Output of a DFT surrogate for real and hypothetical materials:

With ML-r²SCAN, we obtain for CaRhCoAl2 [P4/nmm] a C11 of 145 GPa.

With ML-r²SCAN, we obtain for ScSnAsO6 [#163] a C11 of 373 GPa.

Calculations on MgHfAuIn [#99] with ML-r²SCAN yield a C11 of 140 GPa.

With ML-r²SCAN, we obtain for Ba3CrN4 [#62] a C11 of 110 GPa.

With ML-r²SCAN, we obtain for La2RuIr3As4 [#115] a C11 of 247 GPa.

Calculations on epsilon-Fe2N-type V2C with ML-r²SCAN yield a C11 of 470 GPa.

With ML-r2SCAN+U, we obtain for Ba2YMoO6 [#12] a C11 of 244 GPa.

With ML-r²SCAN, we obtain for NiCu3Al6 [#156] a C11 of 237 GPa.

Calculations on Sn3CoC4 [Immm] with ML-r²SCAN yield a C11 of 274 GPa.

With ML-r²SCAN, we obtain for LiGd(CO3)2 [P-1] a C11 of 178 GPa.

With ML-r²SCAN, we obtain for Sc2RhSi2 [P4/mbm] a C11 of 225 GPa.

With ML-r2SCAN+U, we obtain for CsSrVFeO6 [#216] a C11 of 229 GPa.

With ML-r²SCAN, we obtain for Cs2K7Ti4HF26 [Cm] a C11 of 45 GPa.

Calculations on BaCuTi2O6 [#146] with ML-r2SCAN+U and HSE06 yield a C11 of 267 GPa.

Calculations on CaHf6Mg3Pd10 [#215] with ML-r²SCAN yield a C11 of 174 GPa.

Calculations on KAg(NO3)2 [#14] with ML-r²SCAN yield a C11 of 38 GPa.

With ML-r2SCAN+rVV10, we obtain for Sr8AuSb5 [#82] a C11 of 73 GPa.

Calculations on C4H10MnV2O4 [#12] with ML-r2SCAN+rVV10 yield a C11 of 55 GPa.

Calculations on Ni7Ge2Si [#139] with ML-r²SCAN yield a C11 of 263 GPa.

Calculations on CaYAuGe [#99] with ML-r²SCAN yield a C11 of 114 GPa.

With ML-r2SCAN+U+rVV10, we obtain for Mn(CO3)(O2) [P1] a C11 of 87 GPa.

With ML-r²SCAN, we obtain for Mg10Ga3Te3 [I4/m] a C11 of 70 GPa.

With ML-r²SCAN, we obtain for K2MgSn3S8 [#166] a C11 of 91 GPa.

Calculations on AuCsF4 [#152] with ML-r²SCAN yield a C11 of 32 GPa.